A fitted model's guesses for known or invented materials (not simulated directly).

| crystal | symmetry | functional | remark | result |
|---|---|---|---|---|
| Sn<sub>12</sub>H<sub>24</sub>IBaO<sub>6</sub> | #148 | ML-r2SCAN and r2SCAN+rVV10 | - | birefringence 0.04 |
| MnGa6Ni2SbRh4 | Pnma | ML-r²SCAN | - | reflectance (dip in reflectance) 44 % |
| non-crystalline SiN<sub>0.429</sub> (density 2.320 g/cm³) | - | ML-r2SCAN with HSE06's shift | a learned potential made the glass; this method failed a lab check | refractive index at 633 nm 3.4 |
| AgMgGe2 | P4/mmm | ML-r²SCAN | - | volume 18 Å³ per atom |